Properties predicted by machine learning for materials that may not exist (not simulated directly):

| Formula | Symmetry | Method | Remark | Result |
|---|---|---|---|---|
| amorphous In56N23Si13Sn8 oxide | - | ML-r²SCAN+rVV10 | a learned potential made the glass | mean coordination of the cations 5.20 |
| NbO(AsO4) | Pna2_1 | ML-r²SCAN | - | ionic permittivity 16.5 |